Machine-learning estimates (not first-principles results):

crystal  symmetry  method  effective mass of holes [m0]
Ba₂AlIO₆  Fm3̄m  ML-r2SCAN meta-GGA  1.56
La₅V₂O₁₂  P2₁/c  ML-r2SCAN+U  14.9
K₂ReCl₅F  I4mm  ML-r2SCAN+rVV10  2.89
YZr₃Pt₄Sn₃Sb  P4̄3m  ML-r2SCAN+rVV10  0.81